Estimates for ideal, clean interfaces

Calculations on Pnma SrNbO3(010) on Fd-3m MgAl2O4(100) with ML-predicted r2SCAN+rVV10 (remark: this method failed a lab check: work of separation) yield an interface separation energy of 2.48 J m⁻².

Calculations on I4/mcm W5Si3(110) on Pm-3m ScAl3(110) with ML-predicted r2SCAN+rVV10 yield an interface separation energy of 3.19 J m⁻².

Calculations on orthorhombic CaTi2O4(001) covered by cubic SrTl(110) with ML-predicted r2SCAN+rVV10 yield an interface separation energy of 1.16 J m⁻².

With ML-predicted r2SCAN+rVV10, we obtain for NiAl(110) bonded to rock salt-type NaCl(110) (remark: this method failed a lab check: a work of adhesion's change between two substrates) a work of interfacial separation per unit area of 0.4 J m⁻².